These calculated values have been blurred a little, so none is exact

approximate DFT (r2SCAN) gives Sn_i diffusion in diamond-cubic Si (q = 0) (remark: In r2SCAN a form with the displaced host atom further from the guest, or the host further rearranged, lies up to 0.1 eV below the lowest compact form) a three-dimensional migration energy of 0.66 eV.
approximate DFT (r2SCAN) gives Si_i diffusion in wurtzite GaN (q = +4) (remark: In r2SCAN another form that isn't compact lies up to 0.1 eV below the one that the barrier counts from) a migration barrier in the (0 0 1) plane of 2.48 eV.